Estimated by a model fitted to DFT

compound  method  remark  result
Zn(0001) on SrHg(100)  ML-estimated r2SCAN+rVV10  -  work of separation per unit area 1.48 J/m²
V(110) on Sr-terminated SrMoO3(001)  ML-estimated r2SCAN+rVV10  this method has passed no lab check, and failed one on pairs that react  interface separation energy 1.79 J/m²